Estimated by a model fitted to DFT

We ran ML-predicted HSE06 on Si on In's site next to Si on O's site in bixbyite In2O3 (Ia-3) and found that its association energy ((Si_In–Si_O)^{1+} formed from Si_In^{1+} + Si_O^{0}, isolated defects minus complex) is 1.59 eV. When Li_Zn–Zr_Zn in zinc-blende ZnSe (F-43m) is calculated with estimated HSE06, the association energy ((Li_Zn–Zr_Zn)^{0} formed from Li_Zn^{1-} + Zr_Zn^{1+}, isolated defects minus complex) is 0.44 eV. When Cd_Si–O_N in β-Si3N4 is calculated with ML-HSE06, the association energy (neutral pair from neutral constituents, isolated defects minus complex) is 5.11 eV. We ran estimated HSE06 on As on Ga's site next to Be on Ga's site in wurtzite GaN (P63mc) and found that its association energy (neutral pair from neutral constituents, isolated defects minus complex) is 2.64 eV.